Neural-network predictions for real and hypothetical materials:

With ML-r²SCAN with HSE06 band edges, we obtain for a Ca2N contact on AlGaN2(000-1) (remark: this method failed a lab check) an n-SBH of 2.66 eV. Calculations on single-layer GaSe supported on Au(110) with ML-r²SCAN+rVV10 with HSE06 band edges (remark: this method failed a lab check) yield an n-SBH of 0.81 eV.